Rough figures, taken from calculations and perturbed at random.

Result for the YPt$_3$(100)/NiB(010) interface, approximate r2SCAN+rVV10 level, ideal work of separation: about 4.79 J/m2.
Property: segregation energy from bulk GaN; system: sulfur substituted for nitrogen at the interface of In$_{0.25}$Ga$_{0.75}$N grown on GaN(0001) (2.85 x 10^14 cm^-2); approximate r2SCAN value: -0.45 eV.
The value we adopt for the approximate HSE06 3D migration barrier of Br migration by the interstitial mechanism in TiO2 (P42/mnm, rutile, charge -1) (remark: In r2SCAN another form that isn't compact lies up to 0.2 eV below the one that the barrier counts from; The lowest form's or the saddle's largest moves, in the smaller cell and then in HSE06, add up to over 0.8 Å, so HSE06's value is less sure) is 1.60 eV.
Next is chlorine hopping between interstitial positions in monoclinic ZrO$_2$ (q = +1) (remark: The r2SCAN search in 96 sites also met a path whose top is at only about 1.2 eV), where approximate r2SCAN puts the ΔE$_m$ for migration in the (1 0 0) plane at 1.6 eV.
The approximate PBE0 association energy (isolated defects minus complex) for $\mathrm{Ge_{Al}}$ (q = +1) + $\mathrm{V_{Al}}$ (q = -2) -> ($\mathrm{Ge_{Al}}$–$\mathrm{V_{Al}}$) (q = -1) for Ge on Al's site next to a vacancy of Al in wurtzite AlN (P63mc) (remark: v_Al can rearrange into a lower defect) is 1.35 eV.
Using approximate r2SCAN+rVV10, we find that the unrelaxed separation energy per unit area for monolayer α-In$_2$Se$_3$ (tetrahedral In down) in contact with ZrTe$_2$ is 0.35 J/m2.
Result for B substituting for Al, Ga or In at the In$_{0.5}$Al$_{0.5}$P/In$_{0.5}$Ga$_{0.5}$P(001) interface (0.78 x 10^14 cm^-2), approximate r2SCAN level, change in the band offsets of In$_{0.5}$Al$_{0.5}$P relative to In$_{0.5}$Ga$_{0.5}$P: about 0.01 eV.
The short answer is that the approximate r2SCAN+rVV10 with HSE06 band edges conduction band lineup (Bi$_2$Te$_2$Se measured from Bi$_2$O$_2$S) for Bi$_2$Te$_2$Se(0001) on a Bi$_2$O$_2$S(110) substrate is -1.4 eV.
Property: association energy (isolated defects minus complex) for neutral defects; system: Be on Al's site next to a vacancy of Al in wurtzite AlN (P63mc) (remark: Be_Al–v_Al can rearrange into a lower defect; v_Al can rearrange into a lower defect); approximate HSE06 value: about 0.79 eV.
Evaluating the association energy (isolated defects minus complex) for $\mathrm{Ca_{Al}}$ (q = -1) + $\mathrm{Zn_{Al}}$ (q = 0) -> ($\mathrm{Ca_{Al}}$–$\mathrm{Zn_{Al}}$) (q = -1) for Ca on Al's site next to Zn on Al's site in α-Al2O3 (R-3c) with approximate PBE0 gives about 0.37 eV.
Here the association energy (isolated defects minus complex) for neutral defects for a vacancy of As next to a vacancy of Ga in zinc-blende GaAs (F-43m) (remark: v_As can rearrange into a lower defect; v_Ga can rearrange into a lower defect) is given by approximate HSE06 as about 3.0 eV.
[approximate r2SCAN] The association energy (isolated defects minus complex) for $\mathrm{N_{O}}$ (q = +2) + $\mathrm{Y_{Zr}}$ (q = -1) -> ($\mathrm{N_{O}}$–$\mathrm{Y_{Zr}}$) (q = +1) for nitrogen on the oxygen site adjacent to yttrium on the zirconium site ($\mathrm{N_{O}}$–$\mathrm{Y_{Zr}}$) in ordered Hf$_{0.5}$Zr$_{0.5}$O$_2$ (Pc, ordered alloy structure) is 0.66 eV.
